Approximate values from a learned model for possibly hypothetical materials (not first-principles results).

rhombohedral Ba3Nb2O8(01-12)/rhombohedral sodium lutetium sulfide (10-14), coincidence cell 2 by ML-r2SCAN+rVV10 with HSE06 band edges -> valence band step from the substrate to the film -2.44 eV
β-TeO3(01-12)/cubic cadmium fluoride (110) by ML-r2SCAN+rVV10 with HSE06 band edges -> valence band step from the substrate to the film -1.08 eV
P21/m TiS3(001) on Pm-3m BaSnO3(100) by ML-r2SCAN+rVV10 with HSE06 band edges -> valence band step from the substrate to the film 0.42 eV
cubic lanthanum aluminate (110)/orthorhombic magnesium heptaboride (010) by ML-r2SCAN+rVV10 with HSE06 band edges -> valence band step from the substrate to the film -3.28 eV
trigonal tellurium(10-10)/α-BiNbO4(010) by ML-r2SCAN+rVV10 with HSE06 band edges -> valence band step from the substrate to the film 1.69 eV
PbFCl-type barium hydride chloride (001)/cubic yttrium nitride (100) by ML-r2SCAN+rVV10 with HSE06 band edges -> valence band step from the substrate to the film -2.65 eV
perovskite yttrium scandate (100)/rock-salt lithium iodide (100) by ML-r2SCAN+rVV10 with HSE06 band edges -> valence band step from the substrate to the film -1.16 eV
pyrochlore lanthanum zirconate (110)/hexagonal boron nitride (0001) by ML-r2SCAN+rVV10 with HSE06 band edges -> valence band step from the substrate to the film -0.02 eV